| crystal | space group | method | absorptive part ε$_2$ of the interband dielectric function averaged from 800 to 2500 nm |
|---|---|---|---|
| Y$_2$FeIr | P4/mmm | ML-r2SCAN meta-GGA | 33.9 |
| MgAu2Mn2Ga2 | C2/m | ML-r2SCAN meta-GGA | 38.1 |
| NaGe$_3$Te$_4$ | Pm | ML-r2SCAN+rVV10 | 13.1 |
| AuRuCu | Imm2 | ML-r2SCAN meta-GGA | 57.3 |
| MnV$_4$Cr$_3$Ni$_5$Pt$_7$ | P4/mmm | ML-r2SCAN meta-GGA | 51.8 |
| Hf$_4$Os$_3$Ir | Im$\bar{3}$m | ML-r2SCAN meta-GGA | 25.0 |
| TiNbSi$_4$ | F222 | ML-r2SCAN meta-GGA | 19.6 |
| MgRhSn$_2$ | I4/mmm | ML-r2SCAN meta-GGA | 47.8 |
| ordered Mo$_{0.5}$W$_{0.5}$Cr | Fm$\bar{3}$m | ML-r2SCAN meta-GGA | 44.4 |
| Sc$_4$RhGa$_{12}$ | Im$\bar{3}$m | ML-r2SCAN meta-GGA | 54.4 |
| AlNi$_6$Sb | P4/mmm | ML-r2SCAN meta-GGA | 57.6 |
| Zr$_4$TaTi$_2$Ru$_6$Rh$_4$ | Pmm2 | ML-r2SCAN meta-GGA | 34.4 |
| Au$_3$Ga$_2$In | Pmmn | ML-r2SCAN meta-GGA | 51.3 |
| Y$_2$GaSnPt$_2$ | I4/mcm | ML-r2SCAN meta-GGA | 26.1 |
| Ag$_7$Au$_3$Al | P3m1 | ML-r2SCAN meta-GGA | 50.1 |
| CaPd$_4$Zr$_2$ | I4/mmm | ML-r2SCAN meta-GGA | 30.1 |
| MgCuAu4 | Immm | ML-r2SCAN meta-GGA | 27.7 |
| Pd3Ag13 | Amm2 | ML-r2SCAN meta-GGA | 11.4 |
| Sr$_2$Ca$_3$In$_2$Ga$_2$Pd$_2$Pt$_2$ | R3m | ML-r2SCAN meta-GGA | 29.8 |
| SrTi$_{14}$W | Cmmm | ML-r2SCAN meta-GGA | 44.0 |
| Zn$_6$FeNiAu$_4$ | C2/m | ML-r2SCAN meta-GGA | 48.3 |
| ZrBGa$_2$ | P4/mmm | ML-r2SCAN meta-GGA | 27.0 |
| MnPt$_5$Fe | P4/mmm | ML-r2SCAN meta-GGA | 43.2 |
| Hf2ZrTi3Si6 | Pmn21 | ML-r2SCAN+rVV10 | 40.6 |
| Ca2Cu3Nb2 | C2/m | ML-r2SCAN meta-GGA | 34.7 |
| ScTa$_4$Zn$_2$Bi | P6$_3$/mcm | ML-r2SCAN meta-GGA | 40.1 |
| TiMnGe | P$\bar{6}$2m | ML-r2SCAN meta-GGA | 30.6 |
| Ba$_3$Sr$_4$Ag | P2$_1$/m | ML-r2SCAN meta-GGA | 28.3 |
| Pt$_4$Si | I4/m | ML-r2SCAN meta-GGA | 39.3 |
| MgRh2Sn2 | P4/nmm | ML-r2SCAN meta-GGA | 37.0 |
| BaMo$_{11}$Ga | C2/m | ML-r2SCAN meta-GGA | 55.8 |
| Ti$_4$Al$_{20}$V$_9$Pt$_6$Rh$_3$ | P4mm | ML-r2SCAN meta-GGA | 36.0 |